compound  theory  interface energy [J/m²]
TiZn2/GaN(000-1)  ML-r2SCAN meta-GGA  0.1
Be5Au/Si(001), with In segregation  ML-r2SCAN meta-GGA  1.1